# Output of a DFT surrogate for real and hypothetical materials (not first-principles results)

ML-DFT-HSE06 run on C4 N5 S3 (P-1) finished: estimated band gap = 0.88 eV
ML-r2SCAN+rVV10 run on bilayer VNi2Te2 (remark: this method failed a lab check) finished: work of separation = 0.381 J/m²
ML-DFT-r2SCAN run on Y7MnV8O32 (P1) finished: formation energy = -3.12 eV/atom
ML-HSEsol run on K3Cu3P2 (R-3m) finished: static dielectric constant = 10.5
ML-DFT-r2SCAN run on NaGa(TeO4)2 (P-1) finished: shear modulus = 66 GPa
ML-r2SCAN+rVV10 with HSE06 band edges run on Cu1 K1 Tb2 Te4 (Cmcm), antisite Te on the Cu sublattice (Te(Cu)), defect formation energy minimized over growth conditions (remark: further charges may be stable) finished: formation energy with Fermi level in mid gap = 1.81 eV
ML-r2SCAN+rVV10 with HSE06 band edges run on P63mc AlN(10-10)/4H SiC(0001)A junction finished: valence offset (film less substrate) = -1.66 eV
ML-DFT-r2SCAN run on Sc2GaN3 (Cmcm) finished: shear modulus = 98 GPa
ML-HSE06 + spin-orbit coupling run on In0.4375Al0.0625Ga0.5As/In0.4375Al0.375Ga0.1875As on InP(001) (remark: this method failed a lab check) finished: electron barrier from the first layer into the second = 0.29 eV
ML-DFT-r2SCAN run on B7 Y3 Zn2 (R-3m) finished: plasma frequency = 3.69 eV
ML-DFT-r2SCAN run on BaUZn2Ge2 (P63/mmc), (10-14) surface finished: surface energy = 0.93 J/m2
ML-DFT-HSE06 run on Cl1 Cu1 F10 (P21/c), (1 0 -2) facet, from the bulk band edges finished: ionization energy = 10.61 eV
ML-HSE06 + spin-orbit coupling run on Al0.75Ga0.25N/Mg0.0625Cd0.125Zn0.8125O on ZnO(10−10) (remark: this method failed a lab check) finished: electron barrier from the first layer into the second = -1.24 eV
an ML model of the study of a defect (r2SCAN, against HSE06's band edges, with one trapped carrier's self-interaction removed) run on As1 P1 Sn1 Te1 (I212121), antisite Sn on the Te sublattice (Sn(Te)) (remark: further charges may be stable) finished: defect's formation energy in mid-gap, under the growth that favours it = 1.06 eV
ML-r2SCAN+rVV10 run on amorphous Hf61N39 at 2.564 g/cm³ (remark: a learned potential made the glass) finished: formation energy = -1.28 eV/atom
ML-r2SCAN+rVV10 with HSE06 band edges run on PbO(001)/Sb(0001) interface finished: electron barrier = 1.26 eV
ML-DFT-r2SCAN run on Ca1 Cd2 H6 O16 P4 (P21/c) finished: mean electron effective mass = 0.54 m_e
ML-DFT-r2SCAN run on Gd2 Mo1 O6 (P212121), neutral Mo monovacancy (V(Mo)), in the molybdenum-rich limit finished: formation energy = 13.23 eV
an ML model of the study of a defect (r2SCAN+rVV10, against HSE06's band edges, with one trapped carrier's self-interaction removed) run on ordered Mg0.75Cd0.25Se (P-43m), substitutional Ru impurity at the Mg site (Ru(Mg)) (remark: further charges may be stable) finished: defect's formation energy in mid-gap, under the growth that favours it = 1.99 eV
ML-r2SCAN+rVV10 run on Cu(111) on Si-ended RuSi(111) (caesium chloride structure) (remark: this method failed a lab check) finished: work of separation = 2.96 J/m²
an ML model of a dielectric-dependent hybrid + spin-orbit coupling run on Na0.5K0.5SbO3–Pb0.5Ba0.5TiO3 heterointerface on YAl0.25Lu0.75O3(001) (remark: this method failed a lab check) finished: hole barrier from the first layer into the second = -1.43 eV
ML-HSE06 + spin-orbit coupling run on Ge0.03125Si0.96875–In0.4375Al0.5625As0.9375P0.0625 heterointerface on GaAs(110) (remark: this method failed a lab check) finished: electron barrier from the first layer into the second = 0.44 eV
ML-DFT-r2SCAN run on Ag1 Br1 Dy1 (C2/c) finished: bulk modulus = 38.0 GPa
ML-DFT-r2SCAN run on a-SiO2/MoO_x/a-HfO2 (3.6×10¹⁴ Mo atoms/cm² in the interlayer) (remark: a learned potential made the glass; this method failed a lab check; the HfO2 is largely crystalline) finished: threshold shift = -0.245 V
ML-r2SCAN+rVV10 run on Au3 Rh1 Sb2 (P21/c), (0 1 0) facet finished: surface energy = 0.93 J/m2
ML-HSE06 + spin-orbit coupling run on In0.0625Al0.25Ga0.6875N–Ga0.4375Al0.5625N heterointerface on GaN(0001) (remark: this method failed a lab check) finished: electron barrier from the first layer into the second = 0.57 eV
ML-r2SCAN+rVV10 run on C1 Na1 Sb2 Sn1 (R-3m) finished: formation energy = -0.04 eV/atom
ML-r2SCAN+rVV10 run on P63mc MgTe(11-20) on I41/amd HfSiO4(101) (remark: this method failed a lab check) finished: work of separation = 0.97 J/m²
ML-r2SCAN+rVV10 run on non-crystalline magnesium hafnium oxynitride (Mg0.62Hf0.38O0.778N0.401) (remark: a learned potential made the glass) finished: Young's modulus = 139 GPa
ML-r2SCAN+rVV10 run on B-terminated TaB2(0001)/Ca(111) interface (remark: this method failed a lab check) finished: work of separation = 3.14 J/m²
ML-DFT-r2SCAN run on Pt1 V7 (Fm-3m), V–Pt antisite pair, charge: 0 finished: energy to exchange two nearby atoms = 0.36 eV
ML-r2SCAN+rVV10 with HSE06 band edges run on 1L-SnO supported on NbS2 (remark: this method failed a lab check) finished: electron barrier = 3.25 eV